## CaTiO3/AgSbO3 grown on SrSn0.5Ti0.5O3(001)
an ML model of a dielectric-dependent hybrid+SOC results
remark: this method failed a lab check
conduction-band edge of the second layer above that of the first layer: -2.23 eV

## BaSnxGe1−xO3 (x = 0.5)/Sr0.5Ca0.5Hf0.25Sn0.75O3 grown on SrSnO3(001)
an ML model of a dielectric-dependent hybrid+SOC results
remark: this method failed a lab check
conduction-band edge of the second layer above that of the first layer: 2.96 eV

## AgNbO3/SrxPb1−xHfO3 (x = 0.5) grown on SrTiO3(001)
an ML model of a dielectric-dependent hybrid+SOC results
remark: this method failed a lab check
conduction-band edge of the second layer above that of the first layer: 1.80 eV

## La0.5Bi0.5Ga0.5Y0.5O3/SrxPb1−xZrO3 (x = 0.5) grown on BaZr0.5Sn0.5O3(001)
an ML model of a dielectric-dependent hybrid+SOC results
remark: this method failed a lab check
conduction-band edge of the second layer above that of the first layer: 0.72 eV